# Estimates from a network trained on simulations for possibly hypothetical materials (not first-principles results)

[ML-r²SCAN] strontium calcium magnesium oxide SrCaMg2O4 [P2_1/m], (101) face: ionization potential = 4.20 eV